Machine-learned estimates follow: all values approximate what the named method would give, and none is a calculation or measurement. Some random noise has been added.

Within ML-predicted r2SCAN, the interfacial work of separation for the Au(001)/Sc2O3(110) (bixbyite structure) stack with O at a coverage of 0.62 ML between the layers (remark: not checked against measurements) comes to about 1.1 J/m2.
For reference, the ML-predicted r2SCAN dopant segregation energy (best interface site relative to the semiconductor interior, negative if the interface is preferred) for an extra Fe atom between lattice sites located at the SiGe(001)/Pd (fcc) boundary (remark: an idealized interface) is -1.67 eV.
With exchange and correlation described by ML-predicted r2SCAN+rVV10, the relaxed work of adhesion for the interface between Ni(001) and PtCoO2(01-12) (delafossite structure) containing Cl at 9.4 atoms per nm² (remark: this method has passed no lab check, and failed one on pairs that react) is 0.7 J/m2.
In ML-predicted r2SCAN, the interface segregation energy (referenced to the dopant inside the semiconductor, negative if the best interface site attracts it) associated with an extra H atom between lattice sites at the interface between NbNi3 (relaxed from COD 1522733) and Si(111) (remark: an idealized interface) is -1.0 eV.
The value we adopt for the ML-predicted r2SCAN interfacial segregation energy of amorphous Ca0.8Ge0.2O1.2 on SiGe(001) with an extra Hf atom between lattice sites at the interface (remark: an idealized interface; a learned potential made the glass) is -3.7 eV.
Using ML-predicted r2SCAN, we find that the relaxed separation work (lower of the values for leaving the impurity on the film or on the substrate) for Bi(0001) bonded to Sc2O3(110) (bixbyite structure) with 5.9e14 F atoms per square centimetre in between (remark: not checked against measurements) is about 1.0 J/m².
